Estimated by a model fitted to DFT

With estimated HSE06, we obtain for Zr at an interstitial site in the first coordination shell of one H atom in an interstitial position in baddeleyite (ZrO2) an association energy for H_i(-1) + Zr_i(+2) → H_i–Zr_i(+1) of 1.35 eV.
With surrogate HSE06, we obtain for the W_Hf-Y_Hf complex in o-HfO2 in Pca21 (remark: shallow levels aren't counted) a transition level for -2/-4 relative to the VBM of 5.27 eV.
Calculations on Mg on Ga's site next to a vacancy of Ga in wurtzite GaN with ML-predicted HSE06 yield a binding energy of the complex formed via Mg_Ga(-1) + v_Ga(-1) → Mg_Ga–v_Ga(-2) of -0.31 eV.
With estimated HSE06, we obtain for Be on the Si site next to interstitial Cr in 4H-SiC in P63mc a binding energy in the neutral charge state of 5.29 eV.